Surrogate-model predictions

{"compound": "NiSb(10-10)/Ba4As2O(001) interface", "method": "ML-r2SCAN+rVV10", "remark": "this method failed a lab check: work of separation", "W_sep [J/m^2]": 1.18}
{"compound": "α-W(110)/Li2AgSb(100) interface", "method": "ML-r2SCAN+rVV10", "remark": "this method failed a lab check: work of separation", "W_sep [J/m^2]": 2.31}
{"compound": "CoGa(110)/YB4(100) interface", "method": "ML-r2SCAN+rVV10", "W_sep [J/m^2]": 2.47}
{"compound": "CuAu(101)/RuO2(100)", "method": "ML-r2SCAN+rVV10", "remark": "this method has passed no lab check, and failed one on pairs that react", "W_sep [J/m^2]": 1.44}
{"compound": "Pm-3m PdCu3(100) on P-421m BaSe3(100)", "method": "ML-r2SCAN+rVV10", "remark": "this method failed a lab check: work of separation", "W_sep [J/m^2]": 1.85}
{"compound": "SrPd2(110)/Cu3Au(100) interface", "method": "ML-r2SCAN+rVV10", "W_sep [J/m^2]": 2.74}
{"compound": "Pt(111)/RbSmS2(10-11) interface", "method": "ML-r2SCAN+rVV10", "remark": "this method failed a lab check: work of separation", "W_sep [J/m^2]": 1.24}
{"compound": "Hf3AlN(001)/MoP(10-10) interface", "method": "ML-r2SCAN+rVV10", "W_sep [J/m^2]": 3.63}
{"compound": "PtSn(10-10)/Bi2GeO5(100) interface", "method": "ML-r2SCAN+rVV10", "remark": "this method failed a lab check: work of separation", "W_sep [J/m^2]": 1.16}
{"compound": "SrAs(10-10)/YCuS2(100) interface", "method": "ML-r2SCAN+rVV10", "W_sep [J/m^2]": 0.92}
{"compound": "Au(100)/Ru(10-11) interface", "method": "ML-r2SCAN+rVV10", "W_sep [J/m^2]": 3.41}
{"compound": "Pd20Te7(01-12)/HfIr3(100) interface", "method": "ML-r2SCAN+rVV10", "W_sep [J/m^2]": 3.96}
{"compound": "PtCoO2(01-12)/TiC(100) interface", "method": "ML-r2SCAN+rVV10", "W_sep [J/m^2]": 1.52}
{"compound": "Ni3C(10-14)/Cu3Al(100) interface", "method": "ML-r2SCAN+rVV10", "W_sep [J/m^2]": 3.63}
{"compound": "Zr3Te(110)/BaNb7O9(001) interface", "method": "ML-r2SCAN+rVV10", "W_sep [J/m^2]": 2.54}
{"compound": "R-3m Bi4Se3(0001) on Cmc21 Ag5SbS4(110)", "method": "ML-r2SCAN+rVV10", "remark": "this method failed a lab check: work of separation", "W_sep [J/m^2]": 0.38}
{"compound": "YCu5(0001)/Ir2P(111) interface", "method": "ML-r2SCAN+rVV10", "W_sep [J/m^2]": 3.54}
{"compound": "MgH2(110)/ZnTe(110) interface", "method": "ML-r2SCAN+rVV10", "W_sep [J/m^2]": 0.71}
{"compound": "TiSi2(010) (Fddd)/MgGeAs2(110) interface", "method": "ML-r2SCAN+rVV10", "remark": "this method failed a lab check: work of separation", "W_sep [J/m^2]": 1.52}
{"compound": "DyH2(111)/MgI2(0001) interface", "method": "ML-r2SCAN+rVV10", "remark": "this method failed a lab check: work of separation", "W_sep [J/m^2]": 0.17}
{"compound": "Ag(100)/Cs2PtCl6(100) interface", "method": "ML-r2SCAN+rVV10", "remark": "this method failed a lab check: work of separation", "W_sep [J/m^2]": 0.26}
{"compound": "NbPd3(001)/ZnSnP2(110) interface", "method": "ML-r2SCAN+rVV10", "remark": "this method failed a lab check: work of separation", "W_sep [J/m^2]": 2.78}
{"compound": "Hf(0001)/Pd2Si(11-21) interface", "method": "ML-r2SCAN+rVV10", "W_sep [J/m^2]": 3.96}
{"compound": "ThIr5(10-10)/Fe3C(010) interface", "method": "ML-r2SCAN+rVV10", "W_sep [J/m^2]": 5.4}
{"compound": "InTe(110)/Rb2S(110) interface", "method": "ML-r2SCAN+rVV10", "remark": "this method failed a lab check: work of separation", "W_sep [J/m^2]": 0.62}
{"compound": "Pca21 PtGeSe(010) on Fm-3m SnF3(110)", "method": "ML-r2SCAN+rVV10", "W_sep [J/m^2]": 0.31}
{"compound": "ScPd3(100)/Hf5Ge3(10-10) interface", "method": "ML-r2SCAN+rVV10", "W_sep [J/m^2]": 4.15}
{"compound": "NbAs2(001)/SnO2(100) interface", "method": "ML-r2SCAN+rVV10", "remark": "this method failed a lab check: work of separation", "W_sep [J/m^2]": 2.82}
{"compound": "Au(111)/YAlO3(100)", "method": "ML-r2SCAN+rVV10", "remark": "this method failed a lab check: a work of adhesion's change between two substrates", "W_sep [J/m^2]": 0.98}
{"compound": "Zr2Ni(101)/SrWO4(112) interface", "method": "ML-r2SCAN+rVV10", "remark": "this method failed a lab check: work of separation", "W_sep [J/m^2]": 1.36}
{"compound": "PtSb(10-11)/ScPtSb(100) interface", "method": "ML-r2SCAN+rVV10", "remark": "this method failed a lab check: work of separation", "W_sep [J/m^2]": 2.33}
{"compound": "Ce(111) on Hf-ended HfB2(0001) (aluminium diboride structure)", "method": "ML-r2SCAN+rVV10", "remark": "this method has passed no lab check, and failed one on pairs that react", "W_sep [J/m^2]": 3.1}